# Approximate values from a learned model for real and hypothetical materials (not first-principles results)

| Compound | Symmetry | System | Theory | Remark | Result |
|---|---|---|---|---|---|
| triclinic Y2SiNi2Mo2O13 | P-1, triclinic | - | ML-r²SCAN+U | - | logarithmic volume derivative of the magnetic moment 0.01 |
| Pm-3m LiTl(111) on Pm-3m KTaO3(110) | - | - | ML-r²SCAN+rVV10 with HSE06 band edges | this method failed a lab check | p-SBH 3.70 eV |
| Rb3CoF6 | C2/m | - | ML-r²SCAN+U and HSE06 | - | strongest infrared line wavenumber 480 cm⁻¹ |
| RbAlF4 | P4/mbm | - | ML-r²SCAN | - | frequency of the highest polar LO mode 737 cm⁻¹ |
| tetragonal MgLaON | P4/mmm, tetragonal | - | ML-r²SCAN | - | reflectivity (550 nm) 19.8 % |
| orthorhombic Ag2SrInF7 | Imma, orthorhombic | - | ML-r²SCAN | - | K 61 GPa |
| Ti2V3Fe3SiO18 | Cmcm | at 300 K | ML-r²SCAN | - | volumetric specific heat at constant volume 2.51 MJ/(m³ K) |
| orthorhombic Gd3Ti | Pnma, orthorhombic | - | ML-r²SCAN | - | Young's modulus E 55 GPa |
| monoclinic ZnGa2Se2O2 | C2, monoclinic | evaluated at temperature T = 300 K | ML-r²SCAN | - | lattice thermal conductivity including grain-boundary scattering (100 nm grains) 4.7 W/(m·K) |
| tetragonal TiRh2Ir | I4/mmm, tetragonal | - | ML-r²SCAN | - | unscreened intraband plasma energy 5.33 eV |
| tetragonal Fe2Ni2Mo | I4/mmm, tetragonal | - | ML-r²SCAN | - | absolute spin polarisation at the Fermi level 19.8 % |
| orthorhombic LiSmO2 | Pnma, orthorhombic | - | ML-r²SCAN | - | ZPVE 61.1 meV/atom |